Ge<sub>0.9</sub>Al<sub>0.1</sub>O<sub>1.95</sub> gate dielectric on monolayer MoS<sub>2</sub> | ML-r²SCAN with hybrid band edges (remark: a learned potential made the glass; this method failed a lab check) | CBO (Ge<sub>0.9</sub>Al<sub>0.1</sub>O<sub>1.95</sub> − MoS<sub>2</sub>): 0.84 eV
La<sub>0.8</sub>Er<sub>0.2</sub>O<sub>1.5</sub> gate dielectric on monolayer WSe<sub>2</sub> | ML-r²SCAN with hybrid band edges (remark: a learned potential made the glass; this method failed a lab check; 4f levels left out) | CBO (La<sub>0.8</sub>Er<sub>0.2</sub>O<sub>1.5</sub> − WSe<sub>2</sub>): 3.06 eV
Hf<sub>0.9</sub>Al<sub>0.1</sub>O<sub>1.95</sub> gate dielectric on monolayer MoS<sub>2</sub> | ML-r²SCAN with hybrid band edges (remark: a learned potential made the glass; this method failed a lab check) | CBO (Hf<sub>0.9</sub>Al<sub>0.1</sub>O<sub>1.95</sub> − MoS<sub>2</sub>): 2.35 eV
Nb<sub>0.5</sub>Si<sub>0.5</sub>O<sub>1.64</sub>N<sub>0.41</sub> gate dielectric on 4H-SiC | ML-r²SCAN with hybrid band edges (remark: a learned potential made the glass; this method failed a lab check) | CBO (Nb<sub>0.5</sub>Si<sub>0.5</sub>O<sub>1.64</sub>N<sub>0.41</sub> − 4H-SiC): 0.18 eV